About these data: all values are estimated by a machine-learned model of the named method and are neither calculated nor measured. Some random noise has been added.

When S occupying one Si site at the buried interface of Yb₃Ge₅ (AlB2 type with ordered vacancies)-covered Si(111) (remark: an idealized interface) is treated with ML-predicted r2SCAN, the interface segregation energy is -1.64 eV.
With exchange and correlation described by ML-predicted r2SCAN, the best-site segregation energy for the Zr_i defect located at the Si(001)/Ni₃Sb (relaxed from COD 1537947) boundary (remark: an idealized interface) is -2.32 eV.
Estimated dopant segregation energy for the GdSi₂/Si(001) heterointerface hosting interstitial Cu (remark: an idealized interface) (ML-predicted r2SCAN): about -1.3 eV.
[ML-predicted r2SCAN] The bulk-to-interface segregation energy for Bi substituting for Si at the junction of CaSi and SiGe(001) (remark: an idealized interface) is -2.2 eV.
ML-predicted r2SCAN predicts the interface segregation energy for Pd₂Ge on Si(111) with an extra O atom between lattice sites at the interface (remark: an idealized interface) to be -0.30 eV.
Our ML-predicted r2SCAN estimate of the segregation energy (energy change on moving the dopant from inside the semiconductor to its most stable interface site) for Sb on a host lattice site at the interface between Cr₃Si and Si(001) (remark: an idealized interface) is -1.0 eV.
Method: ML-predicted r2SCAN; property: interface segregation energy (referenced to the dopant inside the semiconductor, negative if the best interface site attracts it); structure: an interstitial S atom at the Pt₂Ge (Fe2P type)/Si(001) interface (remark: an idealized interface); value: -2.43 eV.
In this work, the interface segregation energy for substitutional Te on the Si site at an interface site in the In₀.₈Nb₀.₂O₁.₇/Si(001) stack (remark: an idealized interface; a learned potential made the glass) at the ML-predicted r2SCAN level is -1.88 eV.
For Te on the Si sublattice at the interface of W₅Si₃ (W5Si3 type) on Si(111) (remark: an idealized interface), the dopant segregation energy (positive if the dopant prefers the semiconductor interior to every interface site) at the ML-predicted r2SCAN level of theory is about -1.3 eV.
